Estimates for ideal, clean interfaces

estimated r²SCAN+rVV10 run on R32 Ni3S2(10-11) on P-3m1 Ta2C(0001) finished: work of separation W_sep = 3.7 J m-2
estimated r²SCAN+rVV10 run on Ir2Si(001) (Pnma)/Cu2SiSe3(010) (Cc) junction (remark: this method failed a lab check: work of separation) finished: work of separation W_sep = 2.29 J m-2
estimated r²SCAN+rVV10 run on WS2(0001) (P63/mmc)/AgI(111)B (F-43m) junction finished: work of separation W_sep = 0.21 J m-2
estimated r²SCAN+rVV10 run on Ag2SO4(011) (Fddd)/Cs2PbCl6(110) (Fm-3m) junction finished: work of separation W_sep = 0.29 J m-2
estimated r²SCAN+rVV10 run on LaZn5(11-21) (P6/mmm)/W(100) (Im-3m) junction finished: work of separation W_sep = 3.69 J m-2
estimated r²SCAN+rVV10 run on C2/m NbTe2(20-1) on P21/c MoO2(10-1) finished: work of separation W_sep = 0.36 J m-2
estimated r²SCAN+rVV10 run on P63/mmc TaS2(0001) on P4/mmm Sr2Nb5O9(001) finished: work of separation W_sep = 1.78 J m-2
estimated r²SCAN+rVV10 run on Pm-3m YbIn(111) on P212121 GeF2(101) (remark: this method failed a lab check: work of separation) finished: work of separation W_sep = 2.67 J m-2
estimated r²SCAN+rVV10 run on TaGe2(10-11) (P6222)/As2Te3(001) (C2/m) junction (remark: this method failed a lab check: work of separation) finished: work of separation W_sep = 1.13 J m-2
estimated r²SCAN+rVV10 run on PtSn2(111) (Fm-3m)/IrO2(100) (P42/mnm) junction finished: work of separation W_sep = 1.67 J m-2
estimated r²SCAN+rVV10 run on Sr2Ru3O10(100) (C2/m)/RhSi(111) (P213) junction finished: work of separation W_sep = 2.78 J m-2
estimated r²SCAN+rVV10 run on Pnma Ni3B(001) on Fm-3m Rh(100) finished: work of separation W_sep = 5.08 J m-2
estimated r²SCAN+rVV10 run on Ce(111) coating on Ta-terminated Ta2N(10−11) (remark: this method has passed no lab check, and failed one on pairs that react) finished: work of separation W_sep = 3.76 J m-2
estimated r²SCAN+rVV10 run on V(110) on TaN(110) (rock salt structure) (remark: this method has passed no lab check, and failed one on pairs that react) finished: work of separation W_sep = 4.94 J m-2
estimated r²SCAN+rVV10 run on I4/mmm NbPd3(101) on Cmce Ga(100) finished: work of separation W_sep = 3.5 J m-2
estimated r²SCAN+rVV10 run on W(110) (Im-3m)/HfGeTe4(010) (Cmc21) junction (remark: this method failed a lab check: work of separation) finished: work of separation W_sep = 1.85 J m-2
estimated r²SCAN+rVV10 run on Ti3B4(001) (Immm)/AlTi4N3(0001) (P63/mmc) junction finished: work of separation W_sep = 3.54 J m-2
estimated r²SCAN+rVV10 run on ZrGe(010) (Pnma)/C(0001) (P63/mmc) junction finished: work of separation W_sep = 0.7 J m-2
estimated r²SCAN+rVV10 run on Ibam Na3AgO2(001) on I4/mmm Ca4Bi2O(001) finished: work of separation W_sep = 0.51 J m-2
estimated r²SCAN+rVV10 run on MnPd(110) (P4/mmm)/ZnF2(100) (P42/mnm) junction (remark: this method failed a lab check: work of separation) finished: work of separation W_sep = 1.13 J m-2
estimated r²SCAN+rVV10 run on P-421c Pd4S(001) on R-3c InF3(10-11) (remark: this method failed a lab check: work of separation) finished: work of separation W_sep = 1.3 J m-2
estimated r²SCAN+rVV10 run on TiRu(110) (Pm-3m)/CaTi2O4(021) (Cmcm) junction finished: work of separation W_sep = 3.68 J m-2
estimated r²SCAN+rVV10 run on Al3Sc(111) coating on LaInO3(010) (remark: this method failed a lab check: a work of adhesion's change between two substrates) finished: work of separation W_sep = 2.82 J m-2
estimated r²SCAN+rVV10 run on Sc(0001) coating on BaWO4(101) (remark: this method failed a lab check: a work of adhesion's change between two substrates) finished: work of separation W_sep = 1.05 J m-2